Properties predicted by machine learning (not calculations).

Task: estimate the ML-r2SCAN+rVV10 result for bcc Na (110) on top of cubic CdS (110) (remark: this method failed a lab check).
Answer: work of separation 1.0 J/m²

Task: estimate the ML-r2SCAN+rVV10 result for cubic CoSi (110) on top of stannite Ag2ZnSnS4 (001) (remark: this method failed a lab check).
Answer: work of separation 0.9 J/m²

Q: What does ML-r2SCAN+rVV10 give for monoclinic ScTaO4 (110) on top of cubic Pd13Te3 (111) (remark: this method failed a lab check)?
A: The work of separation is 1.2 J/m².

Task: estimate the ML-r2SCAN+rVV10 result for tetragonal Mo5Ge3 (100) on top of PuBr3-type DyCl3 (010) (remark: this method failed a lab check).
Answer: work of separation 0.5 J/m²

Task: estimate the ML-r2SCAN+rVV10 result for F-43m NbRuSb(110) on Fd-3m LaRh2(100) (remark: this method failed a lab check).
Answer: work of separation 3.2 J/m²

Q: What does ML-r2SCAN+rVV10 give for cubic TbHg (110) on top of hexagonal AuSn (10-11), fit 3 (remark: this method failed a lab check)?
A: The work of separation is 2.3 J/m².

Q: What does ML-r2SCAN+rVV10 give for α-SnWO4 (010) on top of FeB-type ZrGe (010) (remark: this method failed a lab check)?
A: The work of separation is 1.1 J/m².

Q: What does ML-r2SCAN+rVV10 give for cubic SrMg (110) on top of tetragonal BaTiO3 (210) (remark: this method failed a lab check)?
A: The work of separation is 1.9 J/m².

Q: What does ML-r2SCAN+rVV10 give for Fm-3m K2S(110) on F-43m BAs(110) (remark: this method failed a lab check)?
A: The work of separation is 0.7 J/m².

Task: estimate the ML-r2SCAN+rVV10 result for cubic MgAu (100) on top of cubic BP (110) (remark: this method failed a lab check).
Answer: work of separation 1.8 J/m²

Task: estimate the ML-r2SCAN+rVV10 result for fcc Au (100) on top of CdSb-type ZnAs (010) (remark: this method failed a lab check).
Answer: work of separation 1.5 J/m²

Task: estimate the ML-r2SCAN+rVV10 result for rhombohedral RbTbS2 (10-14) on top of Pr2Te2S (0001) (R-3m), fit 2 (remark: this method failed a lab check).
Answer: work of separation 0.3 J/m²

Q: What does ML-r2SCAN+rVV10 give for cubic TlBr (110) on top of rhombohedral Ga7Te10 (01-12) (remark: this method failed a lab check)?
A: The work of separation is 0.4 J/m².

Q: What does ML-r2SCAN+rVV10 give for Fm-3m LiH(100) on F-43m CdTe(110) (remark: this method failed a lab check)?
A: The work of separation is 0.2 J/m².

Q: What does ML-r2SCAN+rVV10 give for cubic ZnS (110) on top of antifluorite Mg2Si (110), fit 2 (remark: this method failed a lab check)?
A: The work of separation is 0.8 J/m².

Task: estimate the ML-r2SCAN+rVV10 result for I41/a CaWO4(101) on P21/m HfSe3(001) (remark: this method failed a lab check).
Answer: work of separation 0.3 J/m²